1. monolayer PdSe2 on VSe2: ML-r2SCAN+rVV10 with HSE06 band edges (remark: this method failed a lab check) n-type SBH 1.44 eV
2. Pb(111)/HfS$_{2}$ monolayer contact: ML-r2SCAN+rVV10 with HSE06 band edges (remark: this method failed a lab check) n-type SBH 0.25 eV